Task: estimate the ML-HSE06 hybrid DFT result for an Al vacancy defect ($\mathrm{Vac_{Al}}$) in Al$_7$Ag$_6$Te$_6$Au$_3$Se$_{12}$ in C2, no. 5 (remark: further charges may be stable).
Answer: transition level above valence band (+1/0) 0.29 eV

Task: estimate the ML-DD-RSH-CAM result for interstitial H in Li3NbO4 in I-43m (remark: further charges may be stable).
Answer: transition level above valence band (+1/0) 5.50 eV

Q: What does ML-r²SCAN+rVV10 with HSE06 band edges give for a Co atom occupying a Mg lattice site ($\mathrm{Co_{Mg}}$) in Mg$_2$Cd$_3$Se$_5$ in I$\bar{4}$m2, no. 119 (remark: further charges may be stable)?
A: The transition level above valence band (+1/0) is 0.18 eV.

Q: What does ML-r²SCAN+rVV10 with HSE06 band edges give for a Sr atom occupying a Cs lattice site ($\mathrm{Sr_{Cs}}$) in Cs$_4$GeS$_4$ in P4$_2$/nmc, no. 137 (remark: further charges may be stable)?
A: The transition level above valence band (+1/0) is 2.86 eV.

Q: What does ML-HSE06 hybrid DFT give for Be on B's site in MnSiB in I4mm (remark: further charges may be stable)?
A: The transition level above valence band (+1/0) is 0.11 eV.

Task: estimate the ML-HSE06 hybrid DFT result for O vacancy in LaNb3O9 in C2/m (remark: further charges may be stable).
Answer: transition level above valence band (+1/0) 3.35 eV

Q: What does ML-r²SCAN+rVV10 with HSE06 band edges give for a Ra self-interstitial ($\mathrm{Ra_{i}}$) in Ra$_3$Y$_2$V$_2$Se$_2$S$_9$ in R$\bar{3}$m, no. 166 (remark: further charges may be stable)?
A: The transition level above valence band (+1/0) is 1.36 eV.

Q: What does ML-HSE06 hybrid DFT give for an O vacancy defect ($\mathrm{Vac_{O}}$) in CsGdP$_4$O$_{12}$ in P2$_1$/c, no. 14 (remark: further charges may be stable)?
A: The transition level above valence band (+1/0) is 2.56 eV.

Task: estimate the ML-r²SCAN with HSE06 band edges result for a Bi self-interstitial ($\mathrm{Bi_{i}}$) in bismuth niobate in P3$_1$21, no. 152 (remark: further charges may be stable).
Answer: transition level above valence band (+1/0) 3.52 eV

Q: What does ML-r²SCAN with HSE06 band edges give for a Sn self-interstitial ($\mathrm{Sn_{i}}$) in CaSnS$_3$ in Pnma, no. 62 (remark: further charges may be stable)?
A: The transition level above valence band (+1/0) is 1.49 eV.

Q: What does ML-r²SCAN+rVV10 with HSE06 band edges give for Pt on Cu's site in BaCu2GeSe4 in P3121 (remark: further charges may be stable)?
A: The transition level above valence band (+1/0) is 0.61 eV.

Q: What does ML-r²SCAN with HSE06 band edges give for a Cr atom occupying a vanadium lattice site ($\mathrm{Cr_{V}}$) in K$_3$VO$_3$S in P2$_1$/m, no. 11 (remark: further charges may be stable)?
A: The transition level above valence band (+1/0) is 1.94 eV.

Q: What does ML-DD-RSH-CAM give for As vacancy in Ca3AsN in Pm-3m (remark: further charges may be stable)?
A: The transition level above valence band (+1/0) is 1.62 eV.

Task: estimate the ML-HSE06 hybrid DFT result for a C atom occupying a N lattice site ($\mathrm{C_{N}}$) in Ba$_3$SbN in P6$_3$/mmc, no. 194 (remark: further charges may be stable).
Answer: transition level above valence band (+1/0) 0.40 eV

Q: What does ML-HSE06 hybrid DFT give for a La atom occupying a Sr lattice site ($\mathrm{La_{Sr}}$) in Ba$_3$SrO$_4$ in Cmmm, no. 65 (remark: further charges may be stable)?
A: The transition level above valence band (+1/0) is 3.42 eV.

Q: What does ML-r²SCAN with HSE06 band edges give for a Mn atom occupying a Nb lattice site ($\mathrm{Mn_{Nb}}$) in Ca$_4$Nb$_2$O$_9$ in P2$_1$/c, no. 14 (remark: further charges may be stable)?
A: The transition level above valence band (+1/0) is 1.16 eV.

Task: estimate the ML-HSE06 hybrid DFT result for a Sn-on-Ca antisite (Sn_Ca) in SnCaN2 in I-42d, no. 122 (remark: further charges may be stable).
Answer: transition level above valence band (+1/0) 1.89 eV

Q: What does ML-HSE06 hybrid DFT give for an Al atom occupying a Zn lattice site ($\mathrm{Al_{Zn}}$) in copper zinc germanium sulfide in Pmn2$_1$, no. 31 (remark: further charges may be stable)?
A: The transition level above valence band (+1/0) is 1.71 eV.

Q: What does ML-r²SCAN with HSE06 band edges give for a Co atom occupying a Ge lattice site ($\mathrm{Co_{Ge}}$) in germanium dioxide in P3$_1$21, no. 152 (remark: further charges may be stable)?
A: The transition level above valence band (+1/0) is 1.47 eV.

Task: estimate the ML-HSE06 hybrid DFT result for S on Cl's site in RbCdCl3 in Pnma (remark: further charges may be stable).
Answer: transition level above valence band (+1/0) 1.75 eV

Task: estimate the ML-HSE06 hybrid DFT result for La on Ca's site in Ca3Al14O24 in R-3 (remark: further charges may be stable).
Answer: transition level above valence band (+1/0) 6.42 eV

Task: estimate the ML-HSE06 hybrid DFT result for a Sc atom occupying a Sr lattice site ($\mathrm{Sc_{Sr}}$) in Sr$_2$Ga$_2$Te$_5$ in Pna2$_1$, no. 33 (remark: further charges may be stable).
Answer: transition level above valence band (+1/0) 1.41 eV

Q: What does ML-DD-RSH-CAM give for a N vacancy defect ($\mathrm{Vac_{N}}$) in C$_{14}$H$_{15}$N$_3$ in Cc, no. 9 (remark: further charges may be stable)?
A: The transition level above valence band (+1/0) is 1.18 eV.

Q: What does ML-HSE06 hybrid DFT give for a Mg vacancy defect ($\mathrm{Vac_{Mg}}$) in MgSiSbP in I2$_1$2$_1$2$_1$, no. 24 (remark: further charges may be stable)?
A: The transition level above valence band (+1/0) is 0.31 eV.